Estimated by a model fitted to DFT

compound  symmetry  case  functional  remark  result
diamond cubic Si  -  silver-cobalt pair (Ag(Si)–Co(i))  ML-HSE06 hybrid DFT  shallow levels aren't counted  ε(0/-) − Ev 0.8 eV
monoclinic Ga2O3  -  lithium-vacancy pair (Li(Ga)–V(Ga))  ML-estimated HSE06 hybrid DFT  shallow levels aren't counted  ε(2+/+) − Ev 0.76 eV
wurtzite GaN  P63mc  Cu on Ga's site next to interstitial Co  estimated HSE06 hybrid DFT  shallow levels aren't counted  ε(0/-) − Ev 2.3 eV
cubic BAs  F-43m, No. 216  niobium-silicon pair (Nb(B)–Si(B))  ML-predicted HSE06 hybrid DFT  shallow levels aren't counted  ε(2+/+) − Ev 0.67 eV
rhombohedral LaAlO3  R-3c, No. 167  arsenic-strontium pair (As(O)–Sr(Al))  ML-HSE06 hybrid DFT  shallow levels aren't counted  ε(6+/4+) − Ev 0.94 eV
h-BN  -  complex formed by P at the N position and Zn at the B position  ML-predicted HSE06 hybrid DFT  shallow levels aren't counted  ε(0/-) − Ev 2.94 eV
alpha-quartz SiO2  -  lithium-zirconium pair (Li(Si)–Zr(Si))  ML-HSE06 hybrid DFT  shallow levels aren't counted  ε(2-/3-) − Ev 4.51 eV
wurtzite AlN  P63mc  Li on Al's site next to W on Al's site  ML-HSE06 hybrid DFT  shallow levels aren't counted  ε(+/0) − Ev 2.35 eV
HfO2  Pca21  Si on O's site next to Ta on Hf's site  estimated HSE06 hybrid DFT  shallow levels aren't counted  ε(-/2-) − Ev 5.19 eV
zinc blende GaAs  F-43m, No. 216  chlorine-germanium pair (Cl(As)–Ge(Ga))  estimated HSE06 hybrid DFT  shallow levels aren't counted  ε(3+/2+) − Ev 0.27 eV
zinc blende AlAs  F-43m, No. 216  complex of a chromium interstitial and a vanadium interstitial  ML-predicted HSE06 hybrid DFT  shallow levels aren't counted  ε(2+/+) − Ev 0.82 eV
4H-SiC  P63mc, No. 186  boron-magnesium pair (B(C)–Mg(Si))  surrogate HSE06 hybrid DFT  shallow levels aren't counted  ε(0/-) − Ev 0.86 eV
beta-Si3N4  -  germanium-tellurium pair (Ge(Si)–Te(N))  ML-HSE06 hybrid DFT  shallow levels aren't counted  ε(2+/+) − Ev 0.38 eV
wurtzite BeO  -  phosphorus-silicon pair (P(O)–Si(Be))  ML-HSE06 hybrid DFT  shallow levels aren't counted  ε(2+/+) − Ev 1.42 eV
rutile SnO2  -  nitrogen-titanium pair (N(O)–Ti(Sn))  ML-estimated HSE06 hybrid DFT  shallow levels aren't counted  ε(2+/0) − Ev 1.09 eV
HfZrO4  Pc  Cd on Zr's site next to N on O's site, an ordered alloy  surrogate HSE06 hybrid DFT  shallow levels aren't counted  ε(3+/2+) − Ev 1.53 eV